| Crystal | Method | Remark | Total dielectric constant (electronic + ionic) |
|---|---|---|---|
| amorphous Y64Mg16Si12Ta8 oxide | ML-r²SCAN | a learned potential made the glass | 16 |
| a-Mg0.47Zr0.29Nb0.13Ti0.11O1.595 | ML-r²SCAN | a learned potential made the glass | 19 |
| amorphous Si72B18Ca10 oxynitride with 71% N | ML-r²SCAN | a learned potential made the glass | 8 |
| a-Ge33Se32Te35 | ML-r²SCAN | a learned potential made the glass | 16 |